Estimated by a model fitted to DFT

| Compound | Method | Remark | Result |
|---|---|---|---|
| Im-3m Li(110) on Cmc21 Y3GaO6(110) | surrogate r2SCAN+rVV10 | this method failed a lab check: work of separation | work of separation per unit area 1.25 J m-2 |
| Nb2GaC(0001) grown on Y3Ge5(011) | surrogate r2SCAN+rVV10 | - | work of separation per unit area 3.49 J m-2 |
| Ir(111) in contact with Hf-terminated HfB2(0001) | surrogate r2SCAN+rVV10 | this method has passed no lab check, and failed one on pairs that react | interface separation energy 6.21 J m-2 |
| NbGe2(0001) grown on Y3GaO6(110) | surrogate r2SCAN+rVV10 | this method failed a lab check: work of separation | work of separation per unit area 1.03 J m-2 |
| Hf3AlN(001) grown on NbP(001) | surrogate r2SCAN+rVV10 | - | work of separation per unit area 3.64 J m-2 |
| P63/mmc PtSn(10-11) on Fm-3m SnTe(100) | surrogate r2SCAN+rVV10 | this method failed a lab check: work of separation | work of separation per unit area 1.6 J m-2 |
| NaLuS2(10-14) grown on AlAs(100) | surrogate r2SCAN+rVV10 | - | work of separation per unit area 1.04 J m-2 |
| ZrSi2(010) grown on ThSe(100) | surrogate r2SCAN+rVV10 | - | work of separation per unit area 2.28 J m-2 |
| PtSn(10-11) grown on Li3Sb(111) | surrogate r2SCAN+rVV10 | this method failed a lab check: work of separation | work of separation per unit area 1.67 J m-2 |
| TaN(10-11) (P-62m) grown on NbAs(103) | surrogate r2SCAN+rVV10 | - | work of separation per unit area 2.09 J m-2 |
| Mg(10-10) grown on Fe4N(100) | surrogate r2SCAN+rVV10 | - | work of separation per unit area 2.35 J m-2 |
| TiIr3(100) grown on BaCu4S3(010) | surrogate r2SCAN+rVV10 | this method failed a lab check: work of separation | work of separation per unit area 2.25 J m-2 |
| CuPd(110) in contact with Ti-terminated Ti5Si3(0001) | surrogate r2SCAN+rVV10 | this method has passed no lab check, and failed one on pairs that react | interface separation energy 3.97 J m-2 |
| Ni(001) in contact with ZrC(001) | surrogate r2SCAN+rVV10 | this method has passed no lab check, and failed one on pairs that react | interface separation energy 3.34 J m-2 |
| I4/mcm Ta2Si(112) on Cmcm CsCuO(110) | surrogate r2SCAN+rVV10 | this method failed a lab check: work of separation | work of separation per unit area 1.08 J m-2 |
| P63/mmc Ti3Al(0001) on R-3c AlF3(0001) | surrogate r2SCAN+rVV10 | this method failed a lab check: work of separation | work of separation per unit area 1.75 J m-2 |
| V3S(110) grown on V5Si3(100) | surrogate r2SCAN+rVV10 | - | work of separation per unit area 4.42 J m-2 |
| R-3m PtCoO2(01-12) on F-43m YNiSb(110) | surrogate r2SCAN+rVV10 | this method failed a lab check: work of separation | work of separation per unit area 2.82 J m-2 |
| Pm-3m Ni3Si(111) on Pm-3m NdHg(111) | surrogate r2SCAN+rVV10 | - | work of separation per unit area 2.67 J m-2 |
| P63/mmc Ru(10-11) on P4/mmm NbRu(110) | surrogate r2SCAN+rVV10 | - | work of separation per unit area 5.54 J m-2 |
| HfSiS(001) grown on TiN(100) | surrogate r2SCAN+rVV10 | - | work of separation per unit area 0.82 J m-2 |
| I4/mcm Zr2Si(211) on Fm-3m VN(100) | surrogate r2SCAN+rVV10 | - | work of separation per unit area 2.81 J m-2 |
| HfW2(111) grown on Co2AlSi2(11-20) | surrogate r2SCAN+rVV10 | - | work of separation per unit area 4.6 J m-2 |
| Pnnm CuSe2(010) on Immm RbO(001) | surrogate r2SCAN+rVV10 | this method failed a lab check: work of separation | work of separation per unit area 0.35 J m-2 |